Estimates, from a fitted model

# ML-estimated C44 [GPa]
K₂PdI₁.₉₁F₂.₀₉ 8.0
PrY₁₀Ni₆SnPd 29.0
Hf₀.₈₇Zr₀.₁₃SiO₄ 112
Rb₃P₅O₁₄ 18.7
DyB₂Pd₂C 52
Sr₃Si₆O₉N₄ (space group P3, No. 143) 53
niobium vanadium selenide Nb₀.₉₇₈V₀.₁₅Se₂ 24.8
YbClO₄ 21.5